# Neural-network predictions for possibly hypothetical materials (not simulated directly)

[ML-DFT (r2SCAN)] AcMg2TaN4 in Pmn2_1: valence-band hole effective mass = 1.77 m0
[ML-r2SCAN+rVV10] gallium(010)/Ti-terminated Ti2AlN(0001) (remark: this method failed a lab check): work of separation = 3.78 J/m2
[ML-r2SCAN with HSE06 band edges] InTaO4 in P2/c, Fe on Ta's site (remark: further charges may be stable): (+/0) CTL above the VBM = 1.15 eV
[ML-DFT (r2SCAN)] Sc2MoC3 in C2/m, neutral C vacancy, C-rich: formation energy = 0.05 eV